{"formula": "TaCr2/AlGaN2(000-1) interface", "xc": "ML-r2SCAN", "specific interface energy γi [J/m^2]": 1.34}
{"formula": "hexagonal UCr6As4(11-20) slab", "sg": "P-6m2", "xc": "ML-r2SCAN", "E_vac − EF [eV]": 4.08}